amorphous Si96Ta4 oxide by ML-hybrid DFT (HSE06) (remark: a learned potential made the glass) -> predicted band gap including tail states 6.2 eV